Surrogate-model predictions

{"compound": "I4/mmm Pt2Si(112) on P-4m2 Si3Ge(110) [diamond structure (100)]", "method": "ML-predicted r2SCAN+rVV10", "remark": "this method failed a lab check: work of separation", "W_sep [J/m2]": 2.6}
{"compound": "Pnnm Ti2Se(110) on P21/c Pt5Se4(001)", "method": "ML-predicted r2SCAN+rVV10", "W_sep [J/m2]": 3.1}